Approximate values from a learned model for possibly hypothetical materials (not calculations).

ML-r²SCAN run on NaNbTeO6 (space group P312) finished: G = 32.5 GPa
ML-r2SCAN and r2SCAN+rVV10 run on PoO2 (space group P-1) finished: static εr = 37.3